# Values estimated by a neural network (not first-principles results)

[ML-r²SCAN+rVV10 with HSE06 band edges] Pa-3 PdSb2(100) on Fm-3m BaS(100), fit 2 (remark: this method failed a lab check): φBp = 1.6 eV
[ML-r²SCAN+rVV10 with HSE06 band edges] Fm-3m Ir(100) on Pbcn CaNb2O6(100) (remark: this method failed a lab check): φBp = 2.9 eV
[ML-r²SCAN+rVV10 with HSE06 band edges] TaB2 (10-12)/Ga2AsP (100) [zincblende (110)] Schottky contact (remark: this method failed a lab check): φBp = 0.8 eV
[ML-r²SCAN+rVV10 with HSE06 band edges] Fd-3m TiW(110) [bcc (110)] on Pm-3m BaZrO3(100) (remark: this method failed a lab check): φBp = 3.9 eV
[ML-r²SCAN+rVV10 with HSE06 band edges] LaPd3 (111)/CuAlSe2 (101) Schottky contact (remark: this method failed a lab check): φBp = 1.2 eV
[ML-r²SCAN+rVV10 with HSE06 band edges] P21/m TaSe3(10-1) on Fm-3m LiCl(100) (remark: this method failed a lab check): φBp = 2.8 eV
[ML-r²SCAN+rVV10 with HSE06 band edges] YNi2 (100)/Ba2ZrS4 (001) Schottky contact (remark: this method failed a lab check): φBp = 2.3 eV
[ML-r²SCAN+rVV10 with HSE06 band edges] Pm-3m NiAl(110) on I-42d CuInTe2(110), fit 2 (remark: this method failed a lab check): φBp = 0.6 eV